Surrogate-model predictions for known or invented materials:

Q: What does ML-DFT-PBEsol give for Os2HfGe (space group Fm-3m)?
A: The enthalpy of formation is -0.29 eV/atom.

Task: estimate the ML-DFT-r2SCAN result for CoSi2N3 (space group Imm2) (temperature: 300).
Answer: isotopically pure average lattice thermal conductivity at 300 K (r2SCAN, BTE) 77 W m⁻¹ K⁻¹

Task: estimate the ML-DFT-r2SCAN result for amorphous Ni48Si49K3 (remark: a learned potential made the glass; the modulus is about 15% above a fully relaxed glass's).
Answer: tensile modulus 131 GPa

Q: What does ML-DFT-r2SCAN give for a-SiO2/a-HfO2 (oxide layer: 50% P + 50% Ta) (remark: a learned potential made the glass; this method failed a lab check; the HfO2 is largely crystalline)?
A: The threshold voltage shift is -0.416 V.